Estimated by a model fitted to DFT

estimated HSE06 run on α-Al2O3, nearest-neighbour configuration of a single Be interstitial and one O atom in an interstitial position finished: binding energy of the pair in charge state 0 = 2.96 eV
estimated HSE06 run on quartz-type GeO2, S_O-V_Ge pair finished: complex binding energy for total charge +2 = 7.48 eV
ML-estimated HSE06 run on 4H-CSi, complex formed by vanadium at an interstitial site and a Si vacancy finished: E_b (Fermi energy at mid-gap, positive if bound) = 4.82 eV
ML-predicted HSE06 run on zinc-blende InP, S_P substitutional defect directly beside Ga on the In sublattice finished: binding energy (positive if they attract) (Ga_In(0) + S_P(+1) → Ga_In–S_P(+1)) = -0.03 eV
ML-HSE06 run on germanium, In on Ge's site next to interstitial Be finished: defect-pair binding energy for In_Ge(-1) + Be_i(+2) → In_Ge–Be_i(+1) = 0.86 eV
ML-estimated HSE06 run on beta-Ga2O3 in C2/m, complex of one P atom in place of a host O atom and a single C atom replacing O at nearest-neighbour separation finished: binding energy with the Fermi level at mid-gap = 1.79 eV
ML-HSE06 run on zinc-blende GaAs in F-43m, interstitial O beside Hf replacing a Ga atom finished: binding energy of the pair in charge state +1 = 0.36 eV
surrogate HSE06 run on diamond (C), Be on the C site next to In replacing a C atom finished: charge-neutral pair binding energy = 6.07 eV
ML-estimated HSE06 run on zinc-blende AlAs in F-43m, Mo_Al substitutional defect and a single Ta atom replacing Al side by side finished: energy released by the reaction Mo_Al(0) + Ta_Al(0) → Mo_Al–Ta_Al(0) = 0.46 eV
estimated HSE06 run on cassiterite (SnO2), Sc substituting for Sn paired with a single Na atom replacing Sn at nearest-neighbour distance finished: binding energy (positive if they attract) (Na_Sn(-1) + Sc_Sn(0) → Na_Sn–Sc_Sn(-1)) = 1.34 eV
ML-predicted HSE06 run on wurtzite GaN, complex of B in place of one Ga atom and a Na interstitial finished: binding energy of the complex formed via B_Ga(0) + Na_i(+1) → B_Ga–Na_i(+1) = 0.26 eV
ML-HSE06 run on monoclinic HfO2 in P21/c, vacancy of Hf next to interstitial Cu finished: charge-conserving binding energy for v_Hf(-4) + Cu_i(+2) → v_Hf–Cu_i(-2) = 4.4 eV
estimated HSE06 run on β-Si3N4, 1NN complex of Al on the Si sublattice with interstitial Fe finished: binding energy of the +2 complex = 1.5 eV
estimated HSE06 run on B4 ZnO, substitutional tin on the zinc sublattice next to a lithium interstitial finished: fixed-charge binding energy for Sn_Zn(+1) + Li_i(+1) + e⁻ → Sn_Zn–Li_i(+1) = 0.06 eV
surrogate HSE06 run on wurtzite AlN, Fe on Al's site next to interstitial Mn finished: binding energy of the neutral pair = 1.44 eV
surrogate HSE06 run on rhombohedral LaAlO3, Sn-on-Al substitution and the S-on-O substitution side by side finished: binding energy (positive if they attract) (S_O(0) + Sn_Al(0) → S_O–Sn_Al(0)) = 0.26 eV
surrogate HSE06 run on zinc-blende GaP, Cl on P's site next to interstitial P finished: complex binding energy for total charge 0 = 1.58 eV
ML-predicted HSE06 run on CuAu-I ordered InGaAs2 in P-4m2, V_Ga defect as a nearest neighbour of the In monovacancy, an ordered alloy finished: pair binding energy for a Fermi level at mid-gap = 0.89 eV
ML-estimated HSE06 run on alpha-quartz SiO2, Li atom at an interstitial site beside C replacing an O atom finished: binding energy of the 0 complex = 1.79 eV
ML-HSE06 run on C-type Y2O3, nearest-neighbour pair of Si substituting for Y and substitutional Mo on the Y site finished: fixed-charge binding energy for Mo_Y(-2) + Si_Y(-1) → Mo_Y–Si_Y(-3) = 0.63 eV
ML-predicted HSE06 run on m-ZrO2, complex of hafnium on the zirconium site and substitutional sodium on the zirconium sublattice finished: energy released by the reaction Hf_Zr(0) + Na_Zr(+1) → Hf_Zr–Na_Zr(+1) = -0.06 eV
ML-estimated HSE06 run on 2H-WS2 in P63/mmc, complex of Ga on the W sublattice and the Li_i defect at nearest-neighbour separation finished: fixed-charge binding energy (q = -1) = 1.05 eV
ML-predicted HSE06 run on zinc-blende GaSb, K interstitial beside C at a Sb site finished: binding energy (positive if they attract) (C_Sb(-1) + K_i(+1) → C_Sb–K_i(0)) = 0.27 eV
ML-HSE06 run on 2H-WSe2 in P63/mmc, complex of the Se monovacancy and one C atom in place of a host Se atom at nearest-neighbour separation finished: binding energy (positive if they attract) (C_Se(-1) + v_Se(0) → C_Se–v_Se(-1)) = 0.73 eV
ML-predicted HSE06 run on Hf0.5Zr0.5O2 in hafnia's polar orthorhombic form, with Hf and Zr in alternate (001) planes, substitutional Sr on the Hf site directly beside Cd substituting for Zr finished: charge-conserving binding energy for Cd_Zr(-2) + Sr_Hf(0) → Cd_Zr–Sr_Hf(-2) = 0.78 eV
ML-predicted HSE06 run on anatase TiO2, Ba on the Ti sublattice with a single Y atom replacing Ti as its nearest neighbour finished: binding energy (positive if they attract) (Fermi level at the conduction band's bottom) = -0.1 eV
surrogate HSE06 run on sinoite (Si2N2O), nearest-neighbor pair of a Cl interstitial and an In_Si substitution finished: charge-conserving binding energy for In_Si(-1) + Cl_i(0) → In_Si–Cl_i(-1) = 0.59 eV
ML-predicted HSE06 run on InGaZnO4 in P2/m, Sn_In substitution paired with a Ti_In substitution, an ordered alloy finished: binding energy when E_F lies at mid-gap = -0.31 eV
ML-predicted HSE06 run on bulk hexagonal BN, C at a site normally held by N next to Ca substituting for B finished: E_B (neutral) = 1.41 eV
estimated HSE06 run on zinc-blende ZnSe, nearest-neighbor pair of a V_Se vacancy and Ba replacing a Zn atom finished: association energy for Ba_Zn(0) + v_Se(-2) → Ba_Zn–v_Se(-2) = 1.05 eV